ML-HSE06 + spin-orbit coupling predicts that the Al0.0625In0.9375P/GaSb heterojunction, pseudomorphic on GaAs0.4375Sb0.5625(001) (remark: this method failed a lab check) has a valence band offset Ev(first layer) − Ev(second layer) of -1.22 eV.